Approximate values from a learned model for real and hypothetical materials (not first-principles results).

With ML-GW (G₀W₀@r2SCAN), we obtain for orthorhombic cobalt metagermanate (No. 62) a predicted spin-orbit-corrected direct band-gap energy of 2.88 eV.
Calculations on cubic strontium yttrium niobate (No. 225) with ML-HSE06 yield a predicted spin-orbit-corrected direct band-gap energy of 4.58 eV.
Calculations on K2SnBr2F4 (I4/mmm) with ML-HSE06 yield a predicted spin-orbit-corrected direct band-gap energy of 5.07 eV.
Calculations on orthorhombic BiK3P2S8 (No. 19) with ML-r2SCAN+rVV10 yield a predicted spin-orbit-corrected direct band-gap energy of 2.03 eV.
With ML-r2SCAN+rVV10, we obtain for tetragonal BOCl (No. 129) a predicted spin-orbit-corrected direct band-gap energy of 6.50 eV.
With ML-HSE06, we obtain for KNa2Ca2InO6 (C2/m) a predicted spin-orbit-corrected direct band-gap energy of 4.23 eV.
Calculations on monoclinic Sb24S13O39 (No. 5) with ML-HSE06 yield a predicted spin-orbit-corrected direct band-gap energy of 2.91 eV.
Calculations on triclinic Pt3Na4IBr4Cl2 (No. 2) with ML-HSE06 yield a predicted spin-orbit-corrected direct band-gap energy of 1.58 eV.
With ML-GW (G₀W₀@r2SCAN), we obtain for orthorhombic InLuO3 (No. 62) a predicted spin-orbit-corrected direct band-gap energy of 4.54 eV.
With ML-HSE06, we obtain for CaAsGaO4 (Cmcm) a predicted spin-orbit-corrected direct band-gap energy of 4.31 eV.
With ML-HSE06, we obtain for AgIn2S3F (P21/m) a predicted spin-orbit-corrected direct band-gap energy of 1.76 eV.
With ML-GW (G₀W₀@r2SCAN), we obtain for rhombohedral Cd4MgO5 (No. 160) a predicted spin-orbit-corrected direct band-gap energy of 1.50 eV.
With ML-HSE06, we obtain for As2Ge3Se6 (R-3m) a predicted spin-orbit-corrected direct band-gap energy of 0.48 eV.
Calculations on monoclinic Y4N2Te3 (No. 15) with ML-r2SCAN+rVV10 yield a predicted spin-orbit-corrected direct band-gap energy of 1.59 eV.
With ML-r²SCAN, we obtain for Sn2WO5 (P21/c) a predicted spin-orbit-corrected direct band-gap energy of 2.27 eV.
Calculations on tetragonal MgK3Br5 (No. 140) with ML-HSE06 yield a predicted spin-orbit-corrected direct band-gap energy of 4.92 eV.